Machine-learning estimates, not calculations

Crystal  Method  Remark  Interfacial work of separation [J/m2]
Fm-3m YSe(100) on Im-3m W(100)  surrogate r²SCAN+rVV10  -  1.96
Ca (001) on ruthenium diboride-type RuB2 (210)  surrogate r²SCAN+rVV10  this method has passed no lab check, and failed one on pairs that react  2.48
Bi2Al4O9 (010) on top of YScO3 (100)  surrogate r²SCAN+rVV10  -  0.75
Cmcm Zr3AlN(021) on P4/mmm FePd(101)  surrogate r²SCAN+rVV10  -  3.79
P-3m1 Ag2F(01-11) on P-4m2 InGaSb2(100) [zincblende (110)]  surrogate r²SCAN+rVV10  this method failed a lab check: work of separation  1.24
Y2C (10-14) on top of KI (110)  surrogate r²SCAN+rVV10  this method failed a lab check: work of separation  0.35
V8N (110) on top of TbHg (110)  surrogate r²SCAN+rVV10  -  3.13
Pm-3m VTc(100) on C2/m Ti8Se3(20-1)  surrogate r²SCAN+rVV10  -  5.29
Fe3C (010) on top of InPO4 (010)  surrogate r²SCAN+rVV10  this method failed a lab check: work of separation  1.88
HfW2 (100) on top of Cr5B3 (001)  surrogate r²SCAN+rVV10  -  5.82
NbPd3 (101) on top of BaGeO3 (001)  surrogate r²SCAN+rVV10  this method failed a lab check: work of separation  1.88
Sr2TiO4 (001) on top of BaCu2Se2 (100)  surrogate r²SCAN+rVV10  -  1.09
PaIr3 (111) on top of Si (111)  surrogate r²SCAN+rVV10  this method failed a lab check: work of separation  3.63
P63/mmc Zr2InN(10-10) on Cmc21 WP2(010)  surrogate r²SCAN+rVV10  -  1.88
Ce(111) on LaPO4(001) (monazite structure)  surrogate r²SCAN+rVV10  this method failed a lab check: a work of adhesion's change between two substrates  1.25
Mo(110) on BaO-ended BaZrO3(001) (cubic perovskite structure)  surrogate r²SCAN+rVV10  this method failed a lab check: a work of adhesion's change between two substrates  0.86
Ag (001) on rock salt-type NaCl (110)  surrogate r²SCAN+rVV10  this method failed a lab check: a work of adhesion's change between two substrates  0.5
Ni (001) on rock salt-type KBr (110)  surrogate r²SCAN+rVV10  this method failed a lab check: a work of adhesion's change between two substrates  0.56
Pm (0001) on top of NbC (100)  surrogate r²SCAN+rVV10  -  2.64
Cr3C (011) on top of PdCu3 (100)  surrogate r²SCAN+rVV10  -  3.96
Pt (110) on top of Ti2Se (100)  surrogate r²SCAN+rVV10  -  5.09
Ti (0001) on top of Mo3Ge (111)  surrogate r²SCAN+rVV10  -  4.99
Nb3S4 (10-10) on top of MgCu2 (110)  surrogate r²SCAN+rVV10  -  1.8
Pt (100) on top of Hf3Ge2 (111)  surrogate r²SCAN+rVV10  -  5.73
FePt (001) on top of NiSi2 (110)  surrogate r²SCAN+rVV10  -  4.02
Cr (110) on Sr-terminated orthorhombic perovskite-type SrSnO3 (010)  surrogate r²SCAN+rVV10  this method failed a lab check: a work of adhesion's change between two substrates  1.43
CaH2 (001) on top of Ba3Nb2O8 (0001)  surrogate r²SCAN+rVV10  -  0.65
Sc2C (01-11) on top of ZrNi3 (0001)  surrogate r²SCAN+rVV10  -  2.94
Cu (100) on top of YNiBi (110)  surrogate r²SCAN+rVV10  this method failed a lab check: work of separation  2.34
Pm-3m ThRh3(100) on P4/mmm NbRu(111)  surrogate r²SCAN+rVV10  -  5.66
P6422 TaSi2(0001) on Pnma BiF3(101)  surrogate r²SCAN+rVV10  this method failed a lab check: work of separation  1.26
Pm-3m YZn(100) on P21/m TiS3(001)  surrogate r²SCAN+rVV10  this method failed a lab check: work of separation  2.95